Estimates from a network trained on simulations for materials that may not exist (not first-principles results).

[ML-r²SCAN with HSE06's shift] non-crystalline Zn-Ga-Sn-In-O (cation ratio Zn:Ga:Sn:In = 80:8:6:6) (remark: a learned potential made the glass; this method failed a lab check): refractive index at 633 nm = 2.071
[ML-r²SCAN with HSE06's shift] amorphous Ta67Ir33 oxynitride with 40% N (remark: a learned potential made the glass; this method failed a lab check): refractive index at 633 nm = 2.498
[ML-r²SCAN with HSE06's shift] non-crystalline Hf-Pb-B-O (cation ratio Hf:Pb:B = 38:31:31) (remark: a learned potential made the glass; this method failed a lab check): refractive index at 633 nm = 2.051
[ML-r²SCAN with HSE06's shift] non-crystalline (Hf0.57Ge0.35Si0.08)O2 (remark: a learned potential made the glass; this method failed a lab check): refractive index at 633 nm = 1.914
[ML-r²SCAN with HSE06's shift] non-crystalline Ta-Ti-Ge-O (cation ratio Ta:Ti:Ge = 48:28:24) (remark: a learned potential made the glass; this method failed a lab check): refractive index at 633 nm = 2.064
[ML-r²SCAN with HSE06's shift] non-crystalline Nb-Te-Ti-O (cation ratio Nb:Te:Ti = 58:25:17) (remark: a learned potential made the glass; this method failed a lab check): refractive index at 633 nm = 2.209
[ML-r²SCAN with HSE06's shift] non-crystalline Zr31.2Ba4.3Si3.5O35.4N25.6 (remark: a learned potential made the glass; this method failed a lab check): refractive index at 633 nm = 2.403
[ML-r²SCAN with HSE06's shift] amorphous Ni57Ta30Li13 oxide (remark: a learned potential made the glass; this method failed a lab check): refractive index at 633 nm = 2.021